Machine-learning estimates, not calculations

Formula, Functional, Ideal work of separation (W_sep) [J/m^2]
I4/mmm Bi2O2Se(103) on Pm-3m RbAu(110), ML-estimated r²SCAN+rVV10, 0.59